Machine-learning estimates, not calculations

## rhombohedral LaAlO<sub>3</sub> in R-3c, N-Sc pair (N<sub>i</sub>–Sc<sub>La</sub>)
surrogate DFT-HSE06 results
remark: shallow levels aren't counted
(2+/+) double donor level above the valence band: 1.63 eV